Every entry in this file is a machine-learned estimate of what the listed functional would return, not a calculated or measured result. Some random noise has been added.

The estimated HSE06 prediction for the pair stabilization energy (energy saved by combining two neutral defects into a neutral complex) of Pd at an interstitial site immediately neighbouring one Te atom in place of a host O atom in hafnon, HfSiO4 is 1.15 eV.
Method: estimated HSE06; property: pair dissociation energy (energy needed to split the neutral pair into isolated neutral defects); structure: an interstitial Ti atom and one Si atom in place of a host As atom on neighbouring sites in BAs (F-43m); value: 2.0 eV.
Estimated HSE06 | a defect pair in SnO (P4/nmm) with an interstitial Al atom next to Fe at an interstitial site | pair binding energy (neutral charge states, negative if unbound) | about 0.1 eV
We report the estimated HSE06 pair dissociation energy (energy needed to split the neutral pair into isolated neutral defects) for Ge on the Mo sublattice with the Mo monovacancy as its nearest neighbour in monolayer MoSe2 as 1.5 eV.
This section concerns the Ge-on-Mg substitution adjacent to Pt at an interstitial site in rock-salt MgO, whose neutral-state binding energy in estimated HSE06 is 1.8 eV.
Estimated HSE06 complex binding energy (sum of the two neutral formation energies minus that of the neutral pair) for interstitial Cu and Nb at a site normally held by Cu side by side in Cu2O: 0.9 eV.
Question: For the nearest-neighbour pair of one vanadium atom in place of a host N atom and one Sc atom in place of a host N atom in Si2N2O (Cmc21), what is the pair binding energy (energy of the isolated neutral defects minus that of the neutral pair) in estimated HSE06? Answer: 0.8 eV.
Method: estimated HSE06; property: pair binding energy (energy of the isolated neutral defects minus that of the neutral pair); structure: Au occupying one W site as a nearest neighbour of a single S atom replacing Se in monolayer WSe2; value: 0.38 eV.
Checked the estimated HSE06 binding energy (separated minus paired, all defects neutral) for a single Bi atom replacing In as a nearest neighbour of a single In vacancy in InGaAs2 and got 1.77 eV.
In this work, the binding energy (separated minus paired, all defects neutral) for cubic BN with Sb on the N sublattice sitting right next to the Pd_i defect at the estimated HSE06 level is about 1.7 eV.
The defect-pair binding energy (all species neutral, positive for attraction) obtained with estimated HSE06 for one W atom in an interstitial position next to the Li interstitial in 4H-SiC is 0.8 eV.
The estimated HSE06 data give the defect binding energy (pair and separate parts all uncharged, positive means bound) for zircon, ZrSiO4 with Te substituting for O sitting right next to Ni at a site normally held by Zr as about 4.5 eV.
At the estimated HSE06 level, the defect-defect binding energy for a single Pt interstitial directly beside substitutional Pd on the Si site in Si3N4 (P63/m) (remark: all defects neutral) is 5.5 eV.
For a complex of a single Zn atom replacing Si and a vacancy left by a missing Si atom at nearest-neighbour separation in α-quartz SiO2, the estimated HSE06 neutral-pair binding energy (positive when the pair is more stable than its separate neutral parts) is 3.2 eV.
Checked the estimated HSE06 pair binding energy (energy of the isolated neutral defects minus that of the neutral pair) for a complex of a single Te atom replacing N and substitutional Na on the Si site at nearest-neighbour separation in Si3N4 (P63/m) and got 8.6 eV.
If estimated HSE06 is used for substitutional B on the In site adjacent to the Re_In substitutional defect in bixbyite In2O3, the resulting binding energy (separated minus paired, all defects neutral) is 0.6 eV.
Entry for Mn at an interstitial site immediately neighbouring a vacancy on the O sublattice in SrTiO3: estimated HSE06 neutral-pair binding energy (positive when the pair is more stable than its separate neutral parts) = 2.0 eV.
